Machine-learning estimates, not calculations

Sc2O3 (Ia-3), C migration by the vacancy mechanism, bixbyite, on O's site, paired with a vacancy of O, charge 0 by ML-predicted r2SCAN meta-GGA -> migration barrier 1.99 eV
tetragonal zirconium(IV) oxide, interstitial lanthanum diffusion, 3+ charge state by ML-estimated r2SCAN meta-GGA -> migration barrier 2.31 eV
wolfram (W), migration of the B_W–v_W pair by ML-predicted r2SCAN meta-GGA -> migration barrier 1.83 eV
θ-aluminum(III) oxide, migration of the Re_Al–v_Al pair, 3- charge state by estimated HSE06 hybrid DFT -> migration barrier 3.07 eV